Machine-learning estimates, not calculations

wurtzite ZnO [P63mc], Li on Zn's site next to interstitial Cr by surrogate HSE06 (remark: shallow levels aren't counted) → +2/+1 level, VBM-referenced 1.17 eV
monoclinic ZrO2, Re occupying one Zr site and substitutional Nb on the Zr site on neighbouring sites by surrogate HSE06 (remark: shallow levels aren't counted) → transition level above valence band (-1/-2) 4.88 eV
sphalerite ZnSe, Y substituting for Zn beside substitutional Ni on the Zn sublattice by surrogate HSE06 (remark: shallow levels aren't counted) → transition level above valence band (+1/0) 1.52 eV
monoclinic HfO2, Sc_Hf-Be_i pair by ML-predicted HSE06 (remark: shallow levels aren't counted) → +2/+1 thermodynamic level (from VBM) 0.06 eV
wurtzite AlN, Ge on Al's site next to Na on Al's site by ML-estimated HSE06 (remark: shallow levels aren't counted) → ε(0/-1) above the valence band maximum 1.29 eV
zinc-blende CdTe, As on Te's site next to interstitial O by estimated HSE06 (remark: shallow levels aren't counted) → 0/-1 thermodynamic level (from VBM) 0.46 eV
α-quartz SiO2, rhenium at a silicon site paired with a potassium interstitial by ML-predicted HSE06 (remark: shallow levels aren't counted) → ε(+3/+2) above the valence band maximum 1.31 eV
bulk 2H-WSe2, Ta_W substitution beside a Hf_W substitution by ML-estimated HSE06 (remark: shallow levels aren't counted) → -2/-3 level relative to the VBM 1.04 eV
4H-SiC [P63mc], substitutional Te on the Si sublattice beside a Pd_C substitution by ML-predicted HSE06 (remark: shallow levels aren't counted) → ε(+2/+1) above the valence band maximum 1 eV
θ-Al2O3, first-neighbour pair formed by a single As atom replacing O and Mg occupying one Al site by ML-predicted HSE06 (remark: shallow levels aren't counted) → position of the 0/-1 level above the VBM 3.14 eV
silicon, N_i defect immediately neighbouring a single Li interstitial by surrogate HSE06 (remark: shallow levels aren't counted) → transition level above valence band (+1/0) 0.17 eV
wurtzite GaN, Fe on Ga's site next to interstitial Cr by surrogate HSE06 (remark: shallow levels aren't counted) → (+3/+2) level measured from the valence band maximum 0.42 eV